Surrogate-model predictions

- VH₂(110)/AgLaOS(001): estimated r2SCAN+rVV10 (remark: this method failed a lab check: work of separation) work per unit area to separate the interface into two free surfaces 1.55 J/m2
- TiO(001)/Ni₃S₂(21-31): estimated r2SCAN+rVV10 work per unit area to separate the interface into two free surfaces 2.38 J/m2